Estimated by a model fitted to DFT

[ML-HSE06] c-Si, Na_i-Ni_i complex: equilibrium binding energy at the valence band's top = 0.06 eV